Values estimated by a neural network for materials that may not exist (not simulated directly).

Task: estimate the ML-r²SCAN result for I solute in Ni at 850 K.
Answer: grain-boundary segregation free energy ΔG_seg -1.30 eV

Q: What does ML-r²SCAN give for gold tin germanide (AuSn5Ge) [Pm]?
A: The elastic shear modulus is 21.9 GPa.

Q: What does ML-r²SCAN give for Tl3ZrOF5 [I4mm]?
A: The effective mass (holes) is 1.35 m0.

Task: estimate the ML-r2SCAN+rVV10 with HSE06 band edges result for cubic Mg2Ge(111)/hexagonal GaN(11-20).
Answer: VBO (film relative to the substrate) 2.08 eV

Task: estimate the ML-r²SCAN result for the (112) surface plane of TaCo6Hg intermetallic [P4/mmm].
Answer: workfunction 4.71 eV

Task: estimate the ML-r²SCAN result for As solute in Ir at 500 K.
Answer: grain-boundary segregation free energy ΔG_seg -1.15 eV

Task: estimate the ML-r2SCAN+rVV10 result for amorphous GeSbSe (atomic ratio Ge:Sb:Se = 10:51:39) (remark: a learned potential made the glass).
Answer: Young modulus 25.3 GPa

Q: What does ML-r2SCAN+rVV10 with HSE06 band edges give for Fm-3m TiN(100) on Pnma CaSnO3(010) (remark: this method failed a lab check)?
A: The electron barrier height is 0.24 eV.